Predictions of a model fitted to DFT for possibly hypothetical materials (not first-principles results):

When Ga₀.₆₅Y₀.₃₅ glass is calculated with ML-r²SCAN (remark: a learned potential made the glass), the formation energy is -0.44 eV per atom. When amorphous Fe41Mg40B19 oxide is calculated with ML-r²SCAN+rVV10 (remark: a learned potential made the glass), the formation energy is -2.51 eV per atom. We ran ML-r²SCAN+rVV10 on S₀.₄₈Sb₀.₃₅Se₀.₁₇ glass (remark: a learned potential made the glass) and found that its formation energy is -0.15 eV per atom. When Ta₀.₆₄Pb₀.₁₉Ge₀.₁₇O₂.₁₃ glass is calculated with ML-r²SCAN+rVV10 (remark: a learned potential made the glass), the formation energy is -2.63 eV per atom. We ran ML-r²SCAN on amorphous Fe61Hf17B22 (remark: a learned potential made the glass) and found that its formation energy is -0.06 eV per atom. When aluminum silicon oxynitride glass (Si/(Al+Si) = 0.42, N/(N+O) = 0.33) is calculated with ML-r²SCAN+rVV10 (remark: a learned potential made the glass), the formation energy is -2.42 eV per atom. When amorphous In59Si22W19 oxide is calculated with ML-r²SCAN+rVV10 (remark: a learned potential made the glass), the formation energy is -2.17 eV per atom. When amorphous In61Te39 oxide is calculated with ML-r²SCAN+rVV10 (remark: a learned potential made the glass), the formation energy is -1.59 eV per atom. When indium zirconium oxynitride glass (Zr/(In+Zr) = 0.21, N/(N+O) = 0.5) is calculated with ML-r²SCAN+rVV10 (remark: a learned potential made the glass), the formation energy is -1.36 eV per atom. We ran ML-r²SCAN+rVV10 on silicon boron oxynitride glass (B/(Si+B) = 0.19, N/(N+O) = 0.11) (remark: a learned potential made the glass) and found that its formation energy is -2.65 eV per atom. When La₀.₇₅Se₀.₁₅Ge₀.₁ glass is calculated with ML-r²SCAN+rVV10 (remark: a learned potential made the glass), the formation energy is -0.68 eV per atom. We ran ML-r²SCAN+rVV10 on amorphous Al59Zr22Si19 oxide (remark: a learned potential made the glass) and found that its formation energy is -3.25 eV per atom.